Machine-learning estimates, not calculations

## Cmcm ZrSi2(010) on I4/mcm Ta2B(001)
estimated r²SCAN+rVV10 results
work of separation: 5.4 J/m^2